Estimates, from a fitted model

# ML-estimated formation energy [eV/at.]; ML-estimated polycrystalline bulk modulus [GPa]
BaSO3 (barium sulphite) | -2.48 52
InNi2Ge (indium nickel germanide) | -0.26 130
LuAu5 | -0.41 140
Nd2MoO6 (neodymium molybdenum oxide) | -3.09 110
Sr0.85Ba0.15HF | -2.43 48
Ag3SbSe4 (space group I-42m) | -0.15 42
Ca2NiMoO6 (calcium nickel molybdenum oxide) | -2.51 150
NaLuF4 (sodium lutetium tetrafluoride) | -3.97 77
NiAsPt2 | -0.30 200
CuGa2O4 (copper(II) gallate) | -1.85 180
LiH2FI3 | -0.92 10
Cl2O5 | -0.03 11
LiAl4 | -0.08 60
GaOCl (gallium oxide chloride) | -1.89 32
intermetallic Gd3Zn22 | -0.29 80
intermetallic Nb5In3 | -0.07 140
Zr2CuC3 (zirconium copper carbide) | -0.55 190
Cs2Ge4O9 (cesium tetragermanate) | -2.04 73
LuRh3 | -0.56 180
V0.9Rh0.1O1.01 (vanadium rhodium oxide) | -2.25 190
La8Si2Sb6O31 | -2.90 130
Na3PO4 (sodium orthophosphate) | -2.51 55
CsLaO2 (cesium lanthanum oxide) | -2.86 67
FeCs3I2Cl3 | -1.72 14